{"formula": "intermetallic AcIn3", "sg": "P63/mmc", "xc": "ML-r2SCAN", "G [GPa]": 22.6}
{"formula": "Sr2MgAlAg4Sn4", "sg": "C2", "xc": "ML-r2SCAN", "ΔE_f [eV/atom]": -0.34}
{"formula": "Mn3Se2S", "sg": "Cmcm", "xc": "ML-HSE06", "ΔE_f [eV/atom]": -1.06}
{"formula": "LaTi3N4", "sg": "R-3m", "case": "(0001) surface", "xc": "ML-r2SCAN", "workfunction [eV]": 2.98}